# Estimates from a network trained on simulations for possibly hypothetical materials (not first-principles results)

glassy (In2O3)0.577(ZnO)0.195(SnO2)0.179(Ga2O3)0.049
functional: ML-DFT-r2SCAN
remark: a learned potential made the glass
static relative permittivity: 16

amorphous As32Ga28Se40
functional: ML-DFT-r2SCAN
remark: a learned potential made the glass
static relative permittivity: 13

amorphous Ga37Zn27In19Sn17 oxide
functional: ML-DFT-r2SCAN
remark: a learned potential made the glass
static relative permittivity: 14

amorphous K48Zr28S24 oxide
functional: ML-DFT-r2SCAN
remark: a learned potential made the glass
static relative permittivity: 10

amorphous Hf56Al40Ti4 oxide
functional: ML-DFT-r2SCAN
remark: a learned potential made the glass
static relative permittivity: 15

glassy (Sc2O3)0.757(Al2O3)0.112(SiO2)0.131
functional: ML-DFT-r2SCAN
remark: a learned potential made the glass
static relative permittivity: 17

glassy (WO3)0.659(Ta2O5)0.136(TiO2)0.205
functional: ML-DFT-r2SCAN
remark: a learned potential made the glass
static relative permittivity: 14

glassy Si13B42C45 (at.%, mass density 2.609 g cm⁻³)
functional: ML-DFT-r2SCAN
remark: a learned potential made the glass
static relative permittivity: 13

glassy B0.54Al0.46O0.6N0.6
functional: ML-DFT-r2SCAN
remark: a learned potential made the glass
static relative permittivity: 7.2

glassy W35Ge13Si17S35 (at.%)
functional: ML-DFT-r2SCAN
remark: a learned potential made the glass
static relative permittivity: 15

amorphous B51Hf49 oxide
functional: ML-DFT-r2SCAN
remark: a learned potential made the glass
static relative permittivity: 11

glassy (SiO2)0.83(GeO2)0.1(ZnO)0.07
functional: ML-DFT-r2SCAN
remark: a learned potential made the glass
static relative permittivity: 4.3

amorphous Ni23In14Se63
functional: ML-DFT-r2SCAN
remark: a learned potential made the glass
static relative permittivity: 16

amorphous Si49Sr30Bi21 oxide
functional: ML-DFT-r2SCAN
remark: a learned potential made the glass
static relative permittivity: 10

glassy (SiO2)0.819(Nb2O5)0.064(ZrO2)0.117
functional: ML-DFT-r2SCAN
remark: a learned potential made the glass
static relative permittivity: 5.6

amorphous B38Se43Ta19
functional: ML-DFT-r2SCAN
remark: a learned potential made the glass
static relative permittivity: 13

amorphous Ge46As24Se30
functional: ML-DFT-r2SCAN
remark: a learned potential made the glass
static relative permittivity: 20

glassy (SiO2)0.395(WO3)0.26(Ga2O3)0.13(ZnO)0.215
functional: ML-DFT-r2SCAN
remark: a learned potential made the glass
static relative permittivity: 7.3

glassy (ZnO)0.7(WO3)0.17(TeO2)0.13
functional: ML-DFT-r2SCAN
remark: a learned potential made the glass
static relative permittivity: 14

glassy (SiO2)0.644(B2O3)0.13(TiO2)0.226
functional: ML-DFT-r2SCAN
remark: a learned potential made the glass
static relative permittivity: 5.1

glassy (Al2O3)0.338(HfO2)0.36(Bi2O3)0.101(SiO2)0.201
functional: ML-DFT-r2SCAN
remark: a learned potential made the glass
static relative permittivity: 12

glassy (ZrO2)0.682(La2O3)0.176(HfO2)0.141
functional: ML-DFT-r2SCAN
remark: a learned potential made the glass
static relative permittivity: 24

glassy Si0.44Te0.3Al0.26O0.748N0.748
functional: ML-DFT-r2SCAN
remark: a learned potential made the glass
static relative permittivity: 11

a-Sr-La-O-N (cation ratio Sr:La = 86:14, N/(N+O) = 0.15)
functional: ML-DFT-r2SCAN
remark: a learned potential made the glass
static relative permittivity: 16